None of the values below was calculated or measured; each is a machine-learned estimate of what the named method would yield. Some random noise has been added.

The minimum segregation energy (interface minus semiconductor interior, at the most favourable site) that surrogate r2SCAN assigns to the Al interstitial sitting between the LaGe (relaxed from COD 7222537) film and the SiGe(110) surface (remark: an idealized interface) is -2.92 eV.
Surrogate r2SCAN predicts the segregation energy (negative when the best interface site is more stable than a site inside the semiconductor) for the C interstitial at an interface site in the NbAl3/Si(111) stack (remark: an idealized interface) to be -2.4 eV.
Note that the surrogate r2SCAN interfacial dopant segregation energy for In occupying one Si site at the boundary between SiGe(001) and a film of Cr (remark: an idealized interface) is -0.7 eV.
Note that the surrogate r2SCAN interfacial dopant segregation energy for the ScNi2Ga/Si(111) interface with the Ga_Si substitutional defect (remark: an idealized interface) is -0.73 eV.
Checked the surrogate r2SCAN interface segregation energy (referenced to the dopant inside the semiconductor, negative if the best interface site attracts it) for one C atom in an interstitial position sitting between the RhGe (MnP type) film and the Si(001) surface (remark: an idealized interface) and got -1.6 eV.
Modelling an extra Pt atom between lattice sites at the Si(001) face beneath a layer of YIn3 (remark: an idealized interface) with surrogate r2SCAN, one finds that the dopant segregation energy (best interface site relative to the semiconductor interior, negative if the interface is preferred) is -3.59 eV.
Surrogate r2SCAN puts the segregation energy (energy change on moving the dopant from inside the semiconductor to its most stable interface site) for substitutional As at the interface that Ge(110) forms with VNi3 (remark: an idealized interface) at about -1.4 eV.
If you need the energy of segregation (dopant at the optimal interface site minus dopant in the semiconductor) for the VGe2/SiGe(001) heterointerface hosting Se at a site normally held by Si (remark: an idealized interface), surrogate r2SCAN gives -1.7 eV.
Applied to Hf at an interstitial site at the interface that Si(110) forms with NiGe (MnP type) (remark: an idealized interface), surrogate r2SCAN gives the dopant segregation energy (positive if the dopant prefers the semiconductor interior to every interface site) as about -2.9 eV.
